Surrogate-model predictions

According to estimated r²SCAN+rVV10, NbB₂ (0001) grown on Zr₂Ni (110) has a W_sep of 6.28 J/m².